Predictions of a model fitted to DFT for known or invented materials (not first-principles results).

ML-r²SCAN+rVV10 run on non-crystalline Al0.42Si0.04H0.54 (2.151 g/cc) (remark: a learned potential made the glass) finished: Young's modulus = 101 GPa
ML-HSE06 + spin-orbit coupling run on junction between Zn0.75Cd0.25S0.75Te0.25 and Ga0.9375In0.0625As grown on GaAs(001) (remark: this method failed a lab check) finished: electron barrier from the first layer into the second = -0.07 eV